Task: estimate the ML-r2SCAN on a learned potential's paths result for Cu migration by the interstitial mechanism in Cu2ZnGeS4 in I-4 (charge: 1, path: the easiest).
Answer: migration energy ΔE_m 0.1 eV

Task: estimate the ML-r2SCAN+rVV10 with HSE06 band edges result for substitutional zirconium on the bismuth site in bismuth telluride in C2/m (remark: further charges may be stable).
Answer: charge-state transition level (0/+) referenced to the VBM 0.5 eV